Estimates only: a machine-learned model predicted what each named method would give, and no value below is a calculation or measurement. Some random noise has been added.

Here the trapping energy (energy released when the neutral cluster binds one more neutral interstitial) for germanium containing Al at an interstitial site attached to a vacant site bordered by one C in substitutional positions is given by surrogate HSE06 as about 6.3 eV.
Within the surrogate HSE06 approximation, the neutral-pair binding energy (positive when the pair is more stable than its separate neutral parts) for the first-neighbour pair formed by the Au_i defect and O at an interstitial site in SiGe takes the value 0.9 eV.
Here the pair binding energy (neutral charge states, negative if unbound) for the nearest-neighbour pair of a substitutional Au atom and a single Cl interstitial in Ge (Fd-3m) is given by surrogate HSE06 as 0.69 eV.
Using surrogate HSE06, we find that the pairing energy (isolated neutral defects minus neutral pair, positive if bound) for germanium with substitutional Al sitting right next to a substitutional Ba atom is about 0.56 eV.
Next is the Pt interstitial directly beside vanadium occupying one Ge site in germanium (remark: all defects neutral), where surrogate HSE06 puts the pair binding energy at about 1.1 eV.
Surrogate HSE06 | SiGe with the Zn_i defect sitting right next to Hf at a site normally held by Ge | pair binding strength (energy by which the neutral pair lies below its separate neutral constituents) | about 1.53 eV
